All results below come from a machine-learned surrogate that estimates what the named method would give; none is a calculation or measurement. Some random noise has been added.

With exchange and correlation described by estimated HSE06, the interstitial detachment energy (cost of moving the added interstitial far from the cluster, all species neutral) for the complex formed when an extra aluminum atom between lattice sites joins a vacant site bordered by three Mg in substitutional positions in diamond cubic silicon (Fd-3m, #227) is 3.1 eV.
The entry for a boron–zirconium defect pair (B_i–Zr_i) in zincblende GaSb records the estimated HSE06 binding energy (positive if they attract) (between neutral defects) as 1.7 eV.
The estimated r2SCAN number for the interface segregation energy (lowest-energy interface site minus semiconductor bulk site) of the sulfur-on-Si substitution at the silicon(100) face beneath a layer of Cu3Se2 (remark: an idealized interface) is -1.93 eV.
Our estimated r2SCAN estimate of the film-substrate work of separation (including relaxation, with the impurity remaining on the surface where it is more stable) for CrB-structured niobium monoboride (111) covered first with 8.5 atoms/nm² of boron and then with thallium(0001) (remark: not checked against measurements) is 0.8 J/m^2.
We report the estimated HSE06 complex binding energy (neutral defects, isolated defects minus complex) for the Ta-As pair (Ta_i–As_Zn) in O1 Zn1 as 2.7 eV.
What does estimated HSE06 give for the pairing energy for neutral pair from neutral constituents (positive means attraction) of Cd on Si's site next to interstitial B in 3C-SiC (F-43m)? 3.5 eV.
With exchange and correlation described by estimated HSE06, the E_b (isolated defects minus complex) for neutral defects for the complex formed by Y substituting for Ge and Nb substituting for Ge in zinc-blende SiGe (ordered arrangement of the alloy atoms) is 2.2 eV.
Modelling a vacant site bordered by one Te and three Mg in substitutional positions in silicon (Si) with estimated HSE06, one finds that the vacancy-dopant cluster binding energy (amount by which the neutral cluster lies below all its isolated neutral parts) is 7.59 eV.
The work of separation after relaxation for the indium(101)/VSi-terminated A15-structured trivanadium silicide (001) interface with 3.7 atoms/nm² of fluorine (remark: this method has passed no lab check, and failed one on pairs that react), according to estimated r2SCAN+rVV10, is about 1.53 J/m^2.
For Cu_Ge–As_Ge in zinc blende SiGe (long-range-ordered alloy), estimated HSE06 gives the binding energy (positive if they attract) (between neutral defects) as 0.8 eV.
Next is In-site Ag neighboring an interstitial H atom in InP (indium phosphide), where estimated HSE06 puts the binding energy of the complex for neutral pair from neutral constituents (isolated defects minus complex) at 2.2 eV.
